Provenance: each value below was estimated by a machine-learned model emulating the named method, and none was calculated or measured. Some random noise has been added.

Density functional theory with surrogate hybrid DFT (HSE06) puts the binding energy (isolated defects minus complex) for neutral defects for a fluorine–boron defect pair (F_O–B_Be) in wurtzite BeO (P63mc) at 1.9 eV.
Entry for Bi on C's site next to interstitial Nb in 3C-SiC (F-43m): surrogate hybrid DFT (HSE06) binding energy (neutral defects, energy cost of separating the pair) = about 0.13 eV.
The surrogate hybrid DFT (HSE06) data give the pair binding energy (isolated defects minus complex) for neutral pair from neutral constituents for Ga on Al's site next to interstitial O in theta-Al2O3 (C2/m) as 0.70 eV.
For the Ba_Mo substitutional defect and an extra Pt atom on the monolayer on neighbouring sites in ML MoS$_2$, the binding energy (separated minus paired, all defects neutral) at the surrogate hybrid DFT (HSE06) level of theory is about 2.8 eV.
For the binding energy (positive if they attract) (between neutral defects) of C on Se's site next to Ti on W's site in 2H-WSe2 (P63/mmc), surrogate hybrid DFT (HSE06) yields 0.2 eV.
The surrogate hybrid DFT (HSE06) value of the E$_{bind}$ (neutral pair from neutral constituents, energy released on pairing) for a Sr-on-W substitution adjacent to an Al-on-W substitution in 2H-tungsten disulfide is 0.58 eV.
Evaluating the pairing energy (neutral defects, > 0 is attractive) for a Cl substitutional on C paired with a Ni substitutional on Si (Cl_C–Ni_Si) in 4H-CSi (P6₃mc) with surrogate hybrid DFT (HSE06) gives 4.5 eV.
Note that the surrogate hybrid DFT (HSE06) binding energy of the complex (neutral pair from neutral constituents, positive = bound) for the Te_As–Cr_i complex in cubic GaAs is 0.5 eV.
Modelling an interstitial Zn atom complexed with an interstitial vanadium atom in HfSiO4 (I41/amd, tetragonal) with surrogate hybrid DFT (HSE06), one finds that the association energy (energy cost of separating the pair) for neutral defects is -0.3 eV.
According to surrogate hybrid DFT (HSE06), the binding energy E_b (energy released on pairing) for neutral pair from neutral constituents for a Ptᵢ-V_O pair in cubic Y₂O₃ (Ia3̄, No. 206) equals 4.1 eV.
Surrogate hybrid DFT (HSE06) | a cobalt–hydrogen defect pair (Co<sub>W</sub>–H<sub>i</sub>) in 2H-tungsten diselenide (P6<sub>3</sub>/mmc, No. 194) | binding energy (positive if they attract) (between neutral defects) | 1.5 eV
The association energy for neutral pair from neutral constituents (isolated defects minus complex) that surrogate hybrid DFT (HSE06) assigns to a defect pair of substitutional P on the O site and substitutional Br on the O site in hexagonal La2O3 is 2.6 eV.
The binding energy (positive if they attract) (between neutral defects) obtained with surrogate hybrid DFT (HSE06) for Te on S's site next to interstitial Li in zinc-blende ZnS (F-43m) is 0.4 eV.
